Task: estimate the ML-DFT (r2SCAN) result for AuSb2/Si(100), with interfacial As.
Answer: interface energy 0.61 J/m²